| Crystal | Symmetry | Theory | Static k value |
|---|---|---|---|
| monoclinic Ca4Hf3Al2O13 | No. 12 | ML-r²SCAN | 21 |
| Po7SiO16 | F-43m | ML-r²SCAN | 41 |
| triclinic CuRuO3F | No. 2 | ML-r²SCAN | 20 |
| monoclinic La2MoO6 | No. 15 | ML-r²SCAN | 18 |
| orthorhombic Ba3Zn2HgSe2O12 | No. 64 | ML-r²SCAN | 17 |
| monoclinic Sr6Pa3HgP13 | No. 4 | ML-r²SCAN | 21 |
| orthorhombic PdF2 | No. 60 | ML-r2SCAN+U | 5.7 |
| orthorhombic ZnGaON | No. 26 | ML-r²SCAN | 10 |
| orthorhombic Ga2Te3 | No. 36 | ML-r2SCAN and r2SCAN+rVV10 | 13 |
| monoclinic Sr4MoS6 | No. 15 | ML-r2SCAN+U and HSE06 | 15 |
| cubic Sr2YSbO6 | No. 225 | ML-HSE06 | 27 |
| rhombohedral Be4B6O12S | No. 161 | ML-r2SCAN+rVV10 | 6.4 |
| monoclinic PrCuS2 | No. 14 | ML-r²SCAN | 18 |
| monoclinic SrTiGeO5 | No. 14 | ML-r²SCAN | 25 |
| monoclinic PrSc3(BO3)4 | No. 3 | ML-r2SCAN and HSE06 | 13 |
| LiLa2HO3 | Immm | ML-r²SCAN | 34 |
| monoclinic Fr4KLiFe2F12 | No. 12 | ML-r2SCAN+U and HSE06 | 9 |
| triclinic Ni2SbO4 | No. 2 | ML-PBEsol+U | 15 |
| Rb3(B12H12)I | R-3m | ML-r²SCAN | 5.5 |
| tetragonal ZnAl2SnSb4 | No. 82 | ML-r²SCAN | 14 |
| monoclinic RbCdYSe3 | No. 8 | ML-r2SCAN and r2SCAN+rVV10 | 11 |
| monoclinic K3Co2SbO6 | No. 12 | ML-r2SCAN+U and HSE06 | 10 |
| hexagonal RbSnAs | No. 186 | ML-r2SCAN and r2SCAN+rVV10 | 11 |
| monoclinic Bi2Te2O5(TeO3)2 | - | ML-r2SCANh | 28 |